These calculated values have been blurred a little, so none is exact

formula  symmetry  case  method  remark  result
HfO2  P21/c  Ta migration by the vacancy mechanism, monoclinic, on Hf's site, paired with a vacancy of Hf, charge -3  approximate r2SCAN meta-GGA  -  migration barrier along [0 0 1] 3.57 eV
zincblende zinc sulfide  No. 216  interstitial aluminum (Al_i) diffusion, q=+3  approximate r2SCAN meta-GGA  In r2SCAN a form with the displaced host atom further from the guest, or the host further rearranged, lies up to 0.3 eV below the lowest compact form  migration energy (Em) for three-dimensional transport 1.23 eV
YF3  Pnma  Na migration by the interstitial mechanism, orthorhombic, charge +1  approximate HSE06 hybrid DFT  -  migration barrier along [0 1 0] 1.26 eV
tetragonal tin monoxide  No. 129  interstitial argon (Ar_i) diffusion, q=0  approximate r2SCAN meta-GGA  The lowest form's or the saddle's largest moves, in the smaller cell and then in HSE06, add up to over 0.8 Å, so HSE06's value is less sure  migration barrier within the (0 0 1) plane 0.17 eV
zincblende indium phosphide  No. 216  interstitial titanium (Ti_i) diffusion, q=+4  approximate HSE06 hybrid DFT  -  migration energy (Em) for three-dimensional transport 2.1 eV
AlN  P63mc  S migration by the interstitial mechanism, wurtzite, charge 0  approximate r2SCAN meta-GGA  -  migration energy (Em) for three-dimensional transport 1.49 eV
diamond-cubic silicon  No. 227  interstitial beryllium (Be_i) diffusion, q=+2  approximate HSE06 hybrid DFT  The lowest form's or the saddle's largest moves, in the smaller cell and then in HSE06, add up to over 0.8 Å, so HSE06's value is less sure  migration energy (Em) for three-dimensional transport 0.02 eV
zincblende gallium antimonide  No. 216  interstitial tungsten (W_i) diffusion, q=0  approximate r2SCAN meta-GGA  At the highest saddle the closed shell isn't the lowest electronic state; If the spin changes on the way, to 2 unpaired electrons, the barrier in r2SCAN in the smaller cell could be as low as 1.24 eV; In r2SCAN, in the smaller cell, this record's own spin lies at only 1.50 eV at the highest saddle of the path with 2 unpaired electrons; If the spin changes on the way, to 4 unpaired electrons, the barrier in HSE06 could be as low as 1.10 eV  migration energy (Em) for three-dimensional transport 1.73 eV
Ni  Fm-3m  In migration by the vacancy mechanism, fcc, on Ni's site, paired with a vacancy of Ni  approximate r2SCAN meta-GGA  -  migration energy (Em) for three-dimensional transport 1.14 eV
ordered zincblende Si0.5Ge0.5  No. 216  interstitial cobalt (Co_i) diffusion, q=0, unpaired electrons: 1  approximate r2SCAN meta-GGA  The lowest form's or the saddle's largest moves, in the smaller cell and then in HSE06, add up to over 0.8 Å, so HSE06's value is less sure; In HSE06 the form with 3 unpaired electrons is 0.11 eV lower, and its own barrier is 0.89 eV  migration energy (Em) for three-dimensional transport 0.14 eV
bulk 2H-molybdenum disulfide  No. 194  interstitial vanadium diffusion, q=+2, unpaired electrons: 3  approximate HSE06 hybrid DFT  r2SCAN's barrier changed by -0.14 eV from the smaller supercell to the larger, so it may not be converged in the cell's size  migration barrier within the (0 0 1) plane 1.16 eV
TiO2  I41/amd  Ge migration by the vacancy mechanism, anatase, on Ti's site, paired with a vacancy of Ti, charge -4  approximate r2SCAN meta-GGA  The r2SCAN search in 96 sites also met a path whose top is at only about 2.0 eV  migration barrier within the (1 0 -1) plane 2.66 eV
3C-silicon carbide  No. 216  vacancy-mediated phosphorus diffusion on the silicon sublattice, q=0, unpaired electrons: 1  approximate r2SCAN meta-GGA  -  migration energy (Em) for three-dimensional transport 4.58 eV
zincblende gallium arsenide  No. 216  vacancy-mediated calcium diffusion on the gallium sublattice, q=-4  approximate r2SCAN meta-GGA  The guest and the vacancy have formal charges of one sign, so they may repel, and be kept together only by the definition; The r2SCAN search in 216 sites also met a path whose top is at only about 1.9 eV; The lowest form's or the saddle's largest moves, in the smaller cell and then in HSE06, add up to over 0.8 Å, so HSE06's value is less sure  migration energy (Em) for three-dimensional transport 2.09 eV
hexagonal boron nitride  No. 194  interstitial hafnium (Hf_i) diffusion, q=+2, unpaired electrons: 2  approximate r2SCAN meta-GGA  -  migration barrier within the (0 0 1) plane 0.64 eV
rhombohedral lithium tantalate  No. 161  vacancy-mediated nitrogen diffusion on the oxygen sublattice, q=+1  approximate r2SCAN meta-GGA  -  migration barrier within the (0 0 1) plane 1.67 eV
zircon-type ZrSiO4  No. 141  interstitial helium (He_i) diffusion, q=0  approximate r2SCAN meta-GGA  -  migration barrier along [0 0 1] 0.35 eV
Al2O3  C2/m  Si migration by the interstitial mechanism, θ-phase, charge +4  approximate r2SCAN meta-GGA  In r2SCAN a form with the displaced host atom further from the guest, or the host further rearranged, lies up to 0.2 eV below the lowest compact form  migration barrier along [0 1 0] 1.32 eV
garnet YAG  No. 230  interstitial chromium (Cr_i) diffusion, q=+3, unpaired electrons: 3  approximate r2SCAN meta-GGA  -  migration energy (Em) for three-dimensional transport 1.79 eV
Nb  Im-3m  Mn migration by the vacancy mechanism, bcc, on Nb's site, paired with a vacancy of Nb  approximate r2SCAN meta-GGA  -  migration energy (Em) for three-dimensional transport 0.96 eV
fcc copper  No. 225  vacancy-mediated tantalum diffusion on the copper sublattice  approximate r2SCAN meta-GGA  -  migration energy (Em) for three-dimensional transport 1.04 eV
NiSi2  Fm-3m  B migration by the interstitial mechanism, fluorite-type  approximate r2SCAN meta-GGA  -  energy barrier for migration in at least the [1 0 0] direction 0.29 eV
zincblende aluminum arsenide  No. 216  interstitial vanadium diffusion, q=0, unpaired electrons: 5  approximate HSE06 hybrid DFT  -  migration energy (Em) for three-dimensional transport 1.01 eV
ordered zincblende In0.5Ga0.5As  No. 115  interstitial chlorine (Cl_i) diffusion, q=-1  approximate r2SCAN meta-GGA  The lowest form's or the saddle's largest moves, in the smaller cell and then in HSE06, add up to over 0.8 Å, so HSE06's value is less sure  migration barrier within the (0 0 1) plane 0.42 eV
bcc tantalum  No. 229  vacancy-mediated niobium diffusion on the tantalum sublattice  approximate r2SCAN meta-GGA  -  migration energy (Em) for three-dimensional transport 0.56 eV
rhombohedral lanthanum aluminate  No. 167  interstitial tantalum (Ta_i) diffusion, q=+5  approximate HSE06 hybrid DFT  In r2SCAN a form with the displaced host atom further from the guest, or the host further rearranged, lies up to 0.7 eV below the lowest compact form  migration energy (Em) for three-dimensional transport 4.06 eV
ordered crystalline IGZO  No. 10  interstitial cobalt (Co_i) diffusion, q=+2, unpaired electrons: 3  approximate r2SCAN meta-GGA  -  migration barrier along [0 1 0] 0.63 eV
zincblende gallium phosphide  No. 216  vacancy-mediated lanthanum diffusion on the gallium sublattice, q=-3  approximate HSE06 hybrid DFT  The r2SCAN search in 216 sites also met a path whose top is at only about 2.2 eV  migration energy (Em) for three-dimensional transport 2.31 eV
fluorite-type calcium fluoride  No. 225  interstitial tin (Sn_i) diffusion, q=+2  approximate HSE06 hybrid DFT  r2SCAN's barrier changed by -0.37 eV from the smaller supercell to the larger, so it may not be converged in the cell's size  migration energy (Em) for three-dimensional transport 2.64 eV
C54 titanium disilicide  No. 70  vacancy-mediated tin diffusion on the titanium sublattice  approximate r2SCAN meta-GGA  -  migration barrier along [1 0 1] 4.44 eV
cuprite cuprous oxide  No. 224  interstitial chromium (Cr_i) diffusion, q=+1, unpaired electrons: 5  approximate r2SCAN meta-GGA  The search reached its limit of time before it had tried every likely hop, so a lower path is likelier than usual; In HSE06, in the smaller cell, the end of a hop relaxed to below the form that HSE06's barrier counts from, so that barrier may be too low by about 0.2 eV  migration energy (Em) for three-dimensional transport 1.11 eV
zincblende zinc telluride  No. 216  interstitial copper (Cu_i) diffusion, q=+1  approximate r2SCAN meta-GGA  -  migration energy (Em) for three-dimensional transport 0.05 eV